These calculated values have been blurred a little, so none is exact

At the approximate HSE06 level, a complex of Y at an Al site and an O_i interstitial in α-Al2O3 (space group R-3c) shows a binding energy of the neutral pair of 1.24 eV.
According to approximate HSE06, the C_O substitutional defect immediately neighbouring one N atom in place of a host O atom in HfO2 (space group Pca21) has a binding energy for C_O(0) + N_O(-1) → C_O–N_O(-1) of 1.04 eV.
According to approximate HSE06, the N_C-V_C pair in 3C-SiC has a binding energy (positive if they attract) (N_C(+1) + v_C(+2) → N_C–v_C(+3)) of -0.88 eV.